Machine-learning estimates for materials that may not exist (not calculations)

Task: estimate the ML-PBEsol result for La2Au (space group Pnma).
Answer: estimated band-gap energy 0.00 eV

Task: estimate the ML-r2SCAN result for La3IrSe2 (space group Fddd).
Answer: orientation-averaged linear expansion coefficient α(300 K) 10.6 ppm/°C